ML-hybrid DFT (HSE06) gives the (11-23) surface of Ca3RbO6 (space group R-3) (from the bulk band edges) an electron affinity χ of 2.25 eV.